Values estimated by a neural network for materials that may not exist (not first-principles results).

Within ML-r2SCAN+rVV10, a Pd(001) coating on BeO(11−20) (wurtzite structure) (remark: this method failed a lab check) is found to have a work of separation of 0.91 J/m². O vacancy diffusion in magnesium orthotitanate (Mg$_2$TiO$_4$) in P2/c (ion charge: -2, path: the easiest) was studied in ML-HSE06 on a learned potential's paths, where its migration barrier equals 0.84 eV. Within ML-r²SCAN, Ca$_3$Pt$_2$Si$_4$ in C2/m is found to have a shear modulus of 44.3 GPa. Within ML-PBEsol, SSeTa$_5$ in I4mm is found to have a phonon-limited resistivity at 300 K of 32.4 μΩ cm. Within ML-r2SCAN+U, As$_3$CaCo$_3$O$_{14}$P in P2$_1$/c is found to have a predicted band gap of 3.13 eV. FeH$_2$LaRh in Pnnm was studied in ML-r²SCAN, where its predicted band gap equals 0.00 eV. AuGa$_2$O$_4$Pt$_3$Se$_2$ in P4$_2$/nnm was studied in ML-r2SCAN+rVV10, where its plasma frequency equals 3.18 eV. Fm-3m K2S(110) on P-4m2 AlInP2(112) [zincblende (110)] was studied in ML-r2SCAN+rVV10 with HSE06 band edges, where its valence offset (film less substrate) equals -1.40 eV. Within ML-r²SCAN, melt-quenched amorphous Te$_{0.07}$Se$_{0.93}$ (remark: a learned potential made the glass) is found to have a static dielectric constant of 9.7. AgCrF$_6$Mg in P-31c was studied in ML-HSE06, on the structure from r2SCAN+U, where its electronic permittivity equals 2.26. Within ML-HSE06, B$_4$Mn$_2$W in Imm2 is found to have a predicted band gap of 0.00 eV. NbP(103)/Cu2ZnGeS4(001) was studied in ML-r2SCAN+rVV10 with HSE06 band edges (remark: this method failed a lab check), where its electron barrier equals 0.94 eV. The As_Ni–Ni_As double antisite in As$_2$NbNi$_2$ in I4/mmm (charge: 0) was studied in ML-r²SCAN, where its energy to exchange two nearby atoms equals 2.64 eV. Within an ML model of a dielectric-dependent hybrid + SOC, the SrHfO$_3$/Ba$_{0.5}$Pb$_{0.5}$TiO$_3$ interface (substrate: LaGaO$_3$(001)) (remark: this method failed a lab check) is found to have an electron barrier from the first layer into the second of -2.44 eV. a Cu$_8$YZn$_4$(105) slab in I4/mmm was studied in ML-r²SCAN, where its work function equals 4.10 eV. an ordered Hg$_{0.4}$Zn$_{0.6}$S(111) slab in C2 was studied in an ML model of the study of adsorption in HSE06+D4 (starting from r2SCAN+rVV10's structures), where its adsorption energy of CO by HSE06+D4 equals -0.42 eV.